Surrogate-model predictions

Compound	Functional	Ideal work of separation (W_sep) [J m⁻²]
orthorhombic AlO₂H(100) on a cubic indium phosphide (100) substrate	ML-predicted r2SCAN+rVV10	0.53
Cmcm ZrGe2(001) on P6/mmm LaGa2(10-12)	ML-predicted r2SCAN+rVV10	1.82
cubic titanium nitride (100) on a tetragonal iron palladium (001) substrate	ML-predicted r2SCAN+rVV10	3.76
cubic lanthanum bismuthide (100) on an orthorhombic palladium monosilicide (101) substrate	ML-predicted r2SCAN+rVV10	1.51